Estimates, from a fitted model

For each compound: ML-estimated lattice contribution to the thermal conductivity [W/(m K)]; ML-estimated atomic volume [Å³]
La0.89Fe3.2Os0.8Sb12.02 | 1.45, 23
ErGeTe3 | 1.38, 31
KEuSb | 0.97, 37
CaZn2Bi2 | 1.91, 27
ScTiSn | 7.3, 21
LaMn6Sn6 | 2.31, 19.4
LuMn2Sb2 | 4.12, 24
Sr0.801Eu0.089Fe4Sb12.02 (Im-3) | 1.60, 23
YbNi2Bi2 | 2.31, 21
MgSnSb2 | 4.89, 34
Na1.62Rb0.18Mo6Se6 | 2.22, 22
orthorhombic TlAs3ZnS6 (No. 43) | 0.82, 24
BaBe2Sb2 | 4.69, 24
HfTeS | 3.06, 26
cubic RuIrBi6 (No. 204) | 1.05, 27
LuGa8.29Cu3.71 | 2.10, 15.5